These calculated values have been blurred a little, so none is exact

1. bixbyite In2O3, complex formed by Mg replacing In and Sn replacing In: approximate HSE06 charge-state transition level (1+/0) referenced to the VBM -0.07 eV
2. orthorhombic HfO2 (Pca2_1), vacant O site: approximate HSE06 charge-state transition level (2+/1+) referenced to the VBM 3.23 eV
3. 4H-SiC (P63mc), P on C's site next to interstitial C: approximate HSE06 (remark: P_C–C_i(0) is lower with its parts further apart) charge-state transition level (1+/0) referenced to the VBM 1.51 eV
4. anatase TiO2 (I4_1/amd), Y replacing Ti: approximate HSE06 (remark: the host may rearrange around Y_Ti(+1)) charge-state transition level (1+/0) referenced to the VBM 0.8 eV
5. sinoite (Si2N2O), complex formed by F replacing O and a vacant N site: approximate HSE06 (remark: F_O–v_N can rearrange into a lower defect; at or just beyond a band edge in HSE06) charge-state transition level (2−/3−) referenced to the VBM 7.21 eV
6. monoclinic HfZrO4 (Pc), complex formed by C replacing O and N replacing O, compositionally ordered alloy: approximate HSE06 (remark: a level of C_O–N_O may be missing) charge-state transition level (0/1−) referenced to the VBM 3.86 eV
7. CaF2 (Fm-3m), O on F's site next to a vacancy of Ca: approximate HSE06 (remark: O_F–v_Ca(+1) can rearrange into a lower defect; the host may rearrange around O_F–v_Ca(+1); O_F–v_Ca can rearrange into a lower defect) charge-state transition level (2+/1+) referenced to the VBM 0.6 eV
8. C (Fd-3m), As on C's site next to interstitial H: approximate HSE06 charge-state transition level (1+/0) referenced to the VBM 2.23 eV
9. monoclinic Ga2O3, complex formed by In replacing Ga and Mg replacing Ga: approximate HSE06 charge-state transition level (1+/0) referenced to the VBM 0.76 eV
10. α-quartz SiO2 (P3_221), complex formed by Ga replacing Si and Sn replacing Si: approximate HSE06 (remark: some electrons of Ga_Si–Sn_Si(-2) may be the host's own) charge-state transition level (1−/2−) referenced to the VBM 6.67 eV
11. wurtzite GaN, complex formed by Li replacing Ga and an interstitial Be atom: approximate HSE06 (remark: Li_Ga–Be_i(0) can rearrange into a lower defect; Li_Ga–Be_i(0) is lower with its parts further apart; Li_Ga–Be_i can rearrange into a lower defect) charge-state transition level (1+/0) referenced to the VBM 0.48 eV
12. zircon-type ZrSiO4, N replacing O: approximate HSE06 (remark: N_O(+5) can rearrange into a lower defect; N_O(+5) may not be converged; the host may rearrange around N_O(+4); the host may rearrange around N_O(+5)) charge-state transition level (5+/4+) referenced to the VBM 0.92 eV